To the reader: each result here is what a machine-learned model estimates the named functional would give, not a calculation or measurement. Some random noise has been added.

The estimated hybrid DFT (HSE06) number for the binding energy Eb for neutral pair from neutral constituents (positive if bound) of interstitial Ta next to interstitial Ti in ceria (CeO2) (Fm-3m) is about 0.45 eV.
Going by estimated hybrid DFT (HSE06), the binding energy (positive if they attract) (between neutral defects) for interstitial N neighboring a Mg substitutional on Si in zinc-blende Si0.5Ge0.5 (an ordered alloy) should be 1.4 eV.
The table lists the estimated DFT (r2SCAN) relaxed work of separation for Pb (001) on TiO2-terminated SrTiO<sub>3</sub> (001) with Zr at 1.11 monolayer coverage between them (remark: not checked against measurements) as 2.17 J/m2.
Density functional theory with estimated r2SCAN+rVV10 puts the relaxed work of adhesion for the interface between Cd (0001) and HfC (001) containing Al at 0.87 monolayer coverage (remark: this method has passed no lab check, and failed one on pairs that react) at about 1.6 J/m2.
